# A fitted model's guesses for possibly hypothetical materials (not calculations)

ML-r²SCAN+rVV10 run on Gd2BiO2 (101)/InSb (110) interface (remark: this method failed a lab check) finished: work of separation = 0.69 J/m^2
ML-r²SCAN+rVV10 run on C22H40N4 (P-1) (remark: without LO-TO splitting) finished: highest phonon wavenumber at q = 0 (without LO–TO splitting) = 3243 1/cm
ML-r²SCAN+rVV10 run on CsAuP (Cmce, no. 64) finished: modulus of rigidity = 10.8 GPa
ML-r²SCAN+rVV10 run on C3H12OsNaO8P2 (P-1, no. 2) finished: modulus of rigidity = 12.8 GPa
ML-r²SCAN+rVV10 run on amorphous In0.61Sn0.27Nb0.12O1.76 (remark: a learned potential made the glass) finished: modulus of elasticity = 110 GPa
ML-r²SCAN+rVV10 run on bilayer MoO2Cl2 (remark: this method failed a lab check) finished: work of separation = 0.199 J/m^2
ML-r2SCAN run on HfTa2P (P42/mmc), (112) surface finished: specific surface energy = 2.13 J/m^2
ML-r2SCAN run on Pd2SiP (Pmmn, no. 59) finished: formation enthalpy = -0.36 eV atom⁻¹
ML-r²SCAN with HSE06's shift run on amorphous La45C34Ga21 oxide (remark: a learned potential made the glass; this method failed a lab check) finished: estimated Tauc gap = 5.58 eV
ML-r²SCAN+rVV10 run on amorphous N69Zr31 oxide (remark: a learned potential made the glass) finished: modulus of elasticity = 52.4 GPa
ML-r2SCAN run on CdZn4Te5 (0 1 0) surface (Cmc21, no. 36) finished: valence band maximum below the vacuum level = 5.43 eV
ML-r²SCAN+U run on ScAlV2O6 (P1), (12-1) surface, from the bulk band edges finished: valence band maximum below the vacuum level = 4.95 eV